Machine-learning estimates for possibly hypothetical materials (not simulated directly).

Q: What does ML-r²SCAN give for In$_2$AgMg$_6$ (P-62m, #189)?
A: The shear modulus is 22.3 GPa.

Task: estimate the ML-r²SCAN result for Ta–Al–Si–O glass (15.9 at.% Ta, 10.4 at.% Al, 6.2 at.% Si and 67.6 at.% O) (remark: a learned potential made the glass).
Answer: formation energy -2.98 eV/atom

Task: estimate the ML-r²SCAN result for the (101) surface of MnPt4Zn5 (Pmma).
Answer: work function 4.46 eV

Task: estimate the ML-r²SCAN result for a neutral missing Ge atom in magnesium germanium nitride (P1, #1) (at the Ge-rich extreme).
Answer: formation energy 6.83 eV

Q: What does ML-HSE give for NdRbO$_2$ (R-3m, #166) (remark: 4f levels left out)?
A: The predicted band gap is 4.83 eV.

Q: What does ML-r²SCAN give for the RuGa/BeTe(110) interface?
A: The interface energy is 0.85 J/m².

Task: estimate the ML-r²SCAN result for Fe$_{10}$Zr$_4$Ge$_9$ (R3m, #160).
Answer: formation energy -0.27 eV/atom

Task: estimate the ML-HSE result for Th$_2$GdLaO$_4$ (P4/mmm, #123).
Answer: predicted band gap 0.00 eV

Task: estimate the ML-PBE0 result for Hf$_2$Zn$_2$ScF$_{15}$ (R3c, #161).
Answer: static dielectric constant 6.7

Task: estimate the ML-r²SCAN+rVV10 result for magnesium monosulfide(10-10) (P3$_2$21, #154) (from the bulk band edges).
Answer: ionization potential 6.49 eV

Task: estimate the ML-HSE result for a missing Cd atom in ordered Cd$_{0.5}$Zn$_{0.5}$S (Cm, #8) (remark: further charges may be stable).
Answer: transition level above valence band (0/-1) 0.91 eV

Task: estimate the ML-r²SCAN result for Al5GaSiO10 (R3c).
Answer: electron effective mass 1.35 m_e

Q: What does ML-r²SCAN give for RuBiBe$_{15}$Mn$_{15}$O$_{32}$ (P-1, #2)?
A: The predicted band gap is 1.02 eV.

Task: estimate the ML-r²SCAN result for Pt and Zn on each other's sites in Y4ZnPt3 (I4/mmm) (charge: 0).
Answer: energy to exchange two nearby atoms 0.13 eV

Q: What does ML-r²SCAN give for a neutral missing Si atom in Co$_5$Si$_2$Pd (I4/mcm, #140) (at the Si-rich extreme)?
A: The formation energy is 2.10 eV.

Q: What does ML-r²SCAN give for the (201) surface of LaGePtGa2 (P4/nmm)?
A: The work function is 3.80 eV.